Provenance: each value below was estimated by a machine-learned model emulating the named method, and none was calculated or measured. Some random noise has been added.

For a vacancy decorated with one S and three Zn on adjacent substitutional sites in Si (Fd-3m) (remark: all defects neutral), ML-predicted HSE06 gives the total binding energy as about 7.9 eV.
In the case of the nearest-neighbour pair of Li occupying one Si site and the Au_Ge substitutional defect in SiGe, ordered as zinc blende (the real alloy is random), the pairing energy (isolated neutral defects minus neutral pair, positive if bound) from ML-predicted HSE06 is 1.10 eV.
ML-predicted HSE06 puts the binding energy (separated minus paired, all defects neutral) for substitutional Zr paired with a single Ba atom replacing Ge at nearest-neighbour distance in Ge (Fd-3m) at 2.4 eV.
At the ML-predicted HSE06 level, the pair binding strength (energy by which the neutral pair lies below its separate neutral constituents) for the 1NN complex of the Pt_i defect with a substitutional H atom in Ge is about 3.2 eV.
Result for the Ni_i defect added to the MgV cluster in Si (remark: all defects neutral), ML-predicted HSE06 level, interstitial-to-cluster binding energy: 2.5 eV.
Within the ML-predicted HSE06 approximation, the binding energy of the added interstitial for a vacancy with one Zn on neighbouring lattice sites in germanium after capturing the Ru interstitial (remark: all defects neutral) takes the value about 3.42 eV.
Property: pair dissociation energy (energy needed to split the neutral pair into isolated neutral defects); system: a pair of adjacent defects in Ge (Fd-3m) comprising a single Al interstitial and one N atom in an interstitial position; ML-predicted HSE06 value: 2.78 eV.
Within the ML-predicted HSE06 approximation, the neutral-pair binding energy for substitutional Ti paired with substitutional Si on the Ge site at nearest-neighbour distance in germanium takes the value 0.07 eV.
